Estimates for ideal, clean interfaces

ML-predicted r2SCAN+rVV10 predicts that P6/mmm ThNi2(10-10) on P4/mmm CoPt(001) has a W<sub>sep</sub> of 4.57 J m⁻².

ML-predicted r2SCAN+rVV10 gives monoclinic TaSb<sub>2</sub>(10-1) deposited on face-centered cubic Pt(111) a W<sub>sep</sub> of 2.49 J m⁻².

ML-predicted r2SCAN+rVV10 predicts that tetragonal WSi<sub>2</sub>(101) deposited on cubic AcH<sub>2</sub>(111) has a W<sub>sep</sub> of 1.81 J m⁻².

ML-predicted r2SCAN+rVV10 predicts that hexagonal SrCuAs(10-10) deposited on orthorhombic BaAu<sub>2</sub>P<sub>4</sub>(001) has a W<sub>sep</sub> of 1.15 J m⁻².